# Machine-learning estimates (not calculations)

formula & symmetry & theory & heat of formation [eV atom⁻¹] \\
\hline
Mg6Al5Cd2F31 & C2/m & ML-r2SCAN & -3.66 \\